- orthorhombic YGaTiO5 [Pbam]: ML-r2SCAN meta-GGA (remark: without LO-TO splitting) highest Γ-point phonon frequency 826 cm-1
- tetragonal MgAu6Ge [P4/mmm]: ML-r2SCAN meta-GGA formation enthalpy -0.10 eV atom⁻¹